crystal	symmetry	system	functional	remark	charge-state transition level (1+/0) referenced to the VBM [eV]
KZn2AgAu2S6	#8	sulfur-site chlorine	ML-DFT-HSE06	further charges may be stable	0.87
ordered W0.5Mo0.5S2	#38	tungsten-site rhodium	ML-r2SCAN+rVV10 with HSE06 band edges	further charges may be stable	0.10